Formula  Symmetry  System  Theory  Remark  Result
MnCoTeO₆  P4₂nm, no. 102  for T = 300 K  ML-r2SCAN+U  -  lattice thermal conductivity in 100 nm grains 12.4 W/(m K)
WCu₂Mn₂Sr₂O₁₁  Pc, no. 7  -  ML-r2SCAN+U  -  distance to the next conduction band of its spin 0.05 eV
La2ZnSnSe5  Cmc21  -  ML-r2SCAN+rVV10 shifted to the HSE06 gap  -  efficiency of an ideal solar cell 0.5 μm thick by direct absorption 17.4 %
InBa₂SrN  P31m, no. 157  -  ML-r2SCAN+rVV10  -  width of hyperbolic range 0.001 eV
InAl3Sb4  P-43m  Sb on Al's site, in the growth that favours it most  ML-r2SCAN+rVV10 with HSE06 band edges  further charges may be stable  formation energy with Fermi level at valence band top (charge 0) 1.56 eV
Sb(0001) on an O-terminated PdCoO₂(0001) (delafossite structure) substrate  -  -  ML-r2SCAN+rVV10  -  spacing 2.03 Å
K3Fe(CP)6  P21/c  -  ML-r2SCAN shifted to the HSE06 gap  -  efficiency of an ideal solar cell 0.5 μm thick by direct absorption 18.4 %
Mg6Ga2P  Fm-3m  (110) surface  ML-r²SCAN  -  tensile surface stress averaged over directions 0.56 N/m